Machine-learning estimates, not calculations

estimated r2SCAN+rVV10 gives P21/m ZrTe3(001) on P4/mmm MnPd(110) a work of separation of 1.43 J/m².
estimated r2SCAN+rVV10 predicts that Pm-3n V3Sn(111) on R-3m PtTe(0001) has a work of separation of 2.45 J/m².
estimated r2SCAN+rVV10 gives P4/mmm TaRu(101) on P6/mmm VB2(10-12) a work of separation of 4.48 J/m².
estimated r2SCAN+rVV10 predicts that Pnma IrSi(011) on Fm-3m KCl(100) (remark: this method failed a lab check: work of separation) has a work of separation of 0.44 J/m².
estimated r2SCAN+rVV10 gives Pm-3m ScRh3(110) on Pnma Sb2Se3(101) (remark: this method failed a lab check: work of separation) a work of separation of 2.6 J/m².
estimated r2SCAN+rVV10 gives Fm-3m PbTe(100) on P43212 Y2Ge2O7(001) a work of separation of 0.7 J/m².
estimated r2SCAN+rVV10 gives P63/mmc Ti(10-10) on P213 PtAl(100) a work of separation of 3.92 J/m².
estimated r2SCAN+rVV10 gives P-3m1 Ag2F(01-11) on P4/mmm TiAlN2(001) [rock salt (100)] a work of separation of 2.45 J/m².